Machine-learning estimates for possibly hypothetical materials.

crystal & space group & theory & remark & highest-frequency Γ mode without LO–TO splitting [cm^-1] \\
\hline
RbKNaAlH2F4 & P4_2/mmc, tetragonal & ML-DFT-r2SCAN & without LO-TO splitting & 1436 \\
Cu2MgGeO4 & P2/m, monoclinic & ML-r2SCAN+U & without LO-TO splitting & 755 \\
V2Sb2O7 & P2_1/c, monoclinic & ML-r2SCAN+U & without LO-TO splitting & 927 \\
ZnHgS2 & P3m1 & ML-DFT-r2SCAN & without LO-TO splitting & 311 \\
Sc2ZrO5 & Cmc2_1, orthorhombic & ML-DFT-r2SCAN & without LO-TO splitting & 732 \\
thortveitite-type Cu2As2O7 & - & ML-r2SCANh & without LO-TO splitting & 976 \\
Ba3Mg3Cu5F25 & Cmcm & ML-DFT-r2SCAN & without LO-TO splitting & 594 \\
Bi2TiO5 & Cmc2_1, orthorhombic & ML-DFT-r2SCAN & without LO-TO splitting & 878 \\
Sr3Ti2O7 & I4/mmm, tetragonal & ML-r2SCAN+U & without LO-TO splitting & 678 \\
AgCr2Te4 & Fd-3m & ML-r2SCAN+rVV10 & without LO-TO splitting & 237 \\
Cu6CdFe2Sn3S12 & I-4, tetragonal & ML-DFT-r2SCAN & without LO-TO splitting & 341 \\
TlSbTe3 & R3m, rhombohedral & ML-r2SCAN+rVV10 & without LO-TO splitting & 159 \\
K2NaGaF6 & Fm-3m & ML-DFT-r2SCAN & without LO-TO splitting & 556 \\
Ga2Sn2O7 & C2/c, monoclinic & ML-DFT-HSE06 & without LO-TO splitting & 868 \\
RbBrO3 & C2, monoclinic & ML-DFT-r2SCAN & without LO-TO splitting & 821 \\
Nb3Ge9H32C18S3N4 & Imm2, orthorhombic & ML-r2SCAN+rVV10 & without LO-TO splitting & 3378 \\